A fitted model's guesses for materials that may not exist:

We ran ML-r2SCAN+rVV10 with HSE06 band edges on the cubic ScPd₃(100)/monoclinic MgV₂O₆(001) interface (remark: this method failed a lab check) and found that its n-type Schottky barrier is 0.52 eV.